# Neural-network predictions

Compound; Space group; Case; Method; Result
C5H5N2NaO4; P-1; at 300 K; ML-DFT (r2SCAN); kL (no isotope scattering) 1.46 W/(m K)
ZnCd4Se5; I-4; -; ML-r2SCAN+rVV10; κL (avg., isotopically pure, 300 K, r2SCAN-BTE) 4.7 W/(m K)